Estimates, from a fitted model

Columns: ML-estimated static dielectric constant; ML-estimated melting point [kelvins]; ML-estimated bulk modulus K [GPa]; ML-estimated formation energy [eV/atom]; ML-estimated elastic modulus E [GPa]
Sr5TaNb3O15 = 39.7, 2000, 127, -3.2, 170
magnesium calcium chromium oxide (MgCaCr2O8) (P-3m1) = 7.4, 1300, 70, -2.3, 85
Fe2GaTi2TaO10 = 23.2, 1700, 168, -2.6, 182
Co5Ca5ClO13 = 12.5, 1600, 110, -2.2, 112
Ti0.25Ge0.05Si0.2Hf0.25Pt0.25O2 = 14.3, 1700, 174, -2.6, 188
barium strontium ruthenium oxide (Ba0.58Sr1.42RuO4) = 21.0, 1800, 134, -2.4, 151
BiBr3O9 = 15.3, 590, 33.4, -0.20, 41.7
FeRh2Pb2S6 = 28.8, 1200, 63, -0.53, 70
tantalum barium terbium oxide (Ta3Ba3TbO12) = 29.4, 2000, 121, -3.4, 172
ErBa4B3O10 = 11.6, 1800, 77, -3.2, 88
Ca4B6O13 = 7.1, 1500, 86, -3.1, 102
C2/m Mg0.86Zn0.14As2O6 = 8.8, 1300, 110, -1.8, 165
Ca3Ba2Cl2Se4 = 10.4, 1600, 40.4, -2.4, 59
gadolinium barium copper oxide (Gd2BaCuO6) = 20.6, 1900, 127, -2.8, 143
NdNaH4O4 = 10.4, 890, 45.2, -1.9, 60
ZnCo2Ge2O7 = 10.1, 1700, 164, -1.8, 167
lead titanium zirconium oxide (PbTi0.43Zr0.57O3) = 261, 1500, 98, -2.6, 110
I4/m Ba2Gd0.8Lu0.2NbCe0.018O6.04 = 41.9, 2400, 140, -3.4, 171
Sr2Sm2Br4O15 = 9.4, 1000, 51, -1.4, 60
Tl2TeBr1.8I4.2 = 15.1, 630, 16.3, -0.44, 19.2
Li2W2S0.56O6.44 = 10.8, 1000, 64, -2.2, 81
Sr6SiO8 = 11.3, 2100, 99, -3.2, 137
Pb0.6Sn0.4I2 = 24.4, 640, 16.8, -0.56, 19.8
Ag3In5Mo3S3O27 = 9.7, 1100, 64, -1.6, 67
B0.2Ni0.8O = 9.8, 1900, 177, -1.5, 203
R3m SbP = 46.9, 940, 45.4, -0.07, 74
rubidium rhenium sulfide (RbReS4) = 7.3, 880, 14.9, -0.68, 19.3
SrTi0.95V0.05O3 = 306, 2200, 172, -3.4, 264
KAlSe2O8 = 6.6, 960, 33.6, -1.6, 61
Rb2BaNb2O7 = 45.9, 1500, 79, -2.9, 111
Ba3Al2(SeH)12 = 8.2, 730, 18.0, -0.78, 23.3
SnLi2C4O8 = 7.5, 720, 30.2, -1.6, 44.4